At the ML-r2SCAN+rVV10 level, the 1L-MoTe2/Pt(110) interface shows a unrelaxed work of separation of 1.8 J/m².
According to ML-r2SCAN with HSE06 band edges, a Ga vacancy in AlGaSi2C2N2 (space group Pm, #6) (remark: further charges may be stable) has a transition level above valence band (0/-1) of 1.5 eV.
At the ML-r2SCAN+rVV10 level, the (130) surface of SrTi2O4 (space group Cmcm) shows a surface energy of 1.1 J/m2.
At the ML-r2SCAN level, a (010)-oriented surface of NaGaWO5 (sodium gallium tungsten oxide) (space group C2/c, #15) (from the bulk band edges) shows an ionization energy of 7.0 eV.
At the ML-r2SCAN level, Mg18Ga15Si2Sn (space group Immm) shows a formation energy of -0.1 eV/atom.
According to ML-r2SCAN, quasi-harmonic to first order, Zn2GeO4 (space group I41/amd) has a mean linear thermal expansion at 300 K by r2SCAN of 8 10⁻⁶/K.
At the ML-r2SCAN level, a (130)-oriented surface of B4N (space group Cmc2_1, #36) shows an ionization energy of 5.4 eV.
At the ML-r2SCAN+U level, Rb2NaVF6 (rubidium sodium vanadium fluoride) (space group Cc, #9) (remark: without LO-TO splitting) shows a highest zone-center phonon frequency of 552 cm-1.